Task: estimate the ML-DFT-r2SCAN result for C1 Co3 Hf1 (space group Pm-3m, cubic).
Answer: mean field temperature 605 K

Q: What does ML-r²SCAN + SOC give for SrPdVO5 (space group P1)?
A: The r2SCAN gap with the coupling is 0.51 eV.

Task: estimate the ML-DFT-r2SCAN result for Nb1 Ta2 Ti1 (space group P4/mmm, tetragonal).
Answer: elastic constant (C66) 46.1 GPa

Task: estimate the ML-DFT-r2SCAN result for Gd2Lu2AlPd18Pt (space group Cm).
Answer: daylight through a 10 nm film 22.0 %